At the ML-DFT (r2SCAN) level, gadolinium lutetium niobium oxide (Gd7LuNb8O32) [C2] shows an effective mass of a hole (m*_h) of 4.3 m_0. At the ML-hybrid DFT (HSE06) level, NbTe2SCl7 [C2/m] shows a predicted E_g of 1.93 eV. According to ML-r2SCAN+rVV10, (Al2O3)0.73(La2O3)0.27 glass (remark: a learned potential made the glass) has an E-modulus of 112 GPa. According to ML-DFT (r2SCAN), FeSb3O6 [Cmc21] has a B_0 of 24.5 GPa. At the ML-hybrid DFT (HSE06) level, O vacancy in Y2RuO5 [C2/c] (remark: further charges may be stable) shows a trap level E_t − E_v (0/-) of 1.81 eV. At the ML-r2SCAN+rVV10 level, monolayer α-In2Se3 (tetrahedral In down) on Fe(110) shows a work of separation without relaxation of 3.77 J m⁻². According to ML-r2SCAN+rVV10 with HSE06 band edges, Br vacancy in K3Bi2Br9 [P-3m1] (remark: further charges may be stable) has a trap level E_t − E_v (0/-) of 2.67 eV. According to ML-r2SCAN with HSE06 band edges, the Zr5Ge3/CdTe(110) interface (remark: this method failed a lab check) has an n-type barrier height of -0.05 eV.